# Learned estimates of DFT results for possibly hypothetical materials

Formula; Symmetry; Method; Modulus of rigidity [GPa]
Na2SnS3; C2/c; ML-r²SCAN+rVV10; 28.6
C12H10AgN3O5; C2; ML-r²SCAN+U+rVV10; 7.0
Y-Sc-Zn compound YSc₄Zn₅; P4/mmm, no. 123; ML-DFT-r2SCAN; 46.5
indium molybdenum oxide (InMoO₃); R3̄, no. 148; ML-DFT-r2SCAN; 60
zinc molybdenum rhenium sulfide (ZnMo₂Re₂S₈); Imm2, no. 44; ML-r²SCAN+rVV10; 53
Gd-Ni-Zn compound Gd₂Ni₂Zn; P4/mbm, no. 127; ML-DFT-r2SCAN; 30.3
Rh₃SnAg₄Cu₃Ti₆; Pm3̄, no. 200; ML-DFT-r2SCAN; 49
magnesium nickel germanide (Mg₂Ni₄Ge₃); Immm, no. 71; ML-r²SCAN+rVV10; 50
In₂Sc₂Mg₄Y₃La₉; P4mm, no. 99; ML-DFT-r2SCAN; 22.4
hafnium gold nitride (Hf₂Au₂N); P3̄m1, no. 164; ML-DFT-r2SCAN; 52
Sc2MgC; R-3m; ML-DFT-r2SCAN; 37.7
Ni₂Ga₁₀NbLi₂Se; Fm3̄m, no. 225; ML-DFT-r2SCAN; 41.5
Pr2VAsO8; I-4m2; ML-DFT-r2SCAN; 42.9
NiGe3MoIr2Pt; Pmc21; ML-DFT-r2SCAN; 82
zirconium selenide (Zr₅Se₂); C2/c, no. 15; ML-DFT-r2SCAN; 40.5
titanium molybdenum silicide (TiMoSi₂); Pbam, no. 55; ML-DFT-r2SCAN; 114